Estimates for ideal, clean interfaces

Compound, Method, Remark, Work of separation (WoS) [J/m^2]
NdS2(100) [P21/c] with a K(100) [Im-3m] overlayer, ML-r2SCAN+rVV10, this method failed a lab check: work of separation, 0.67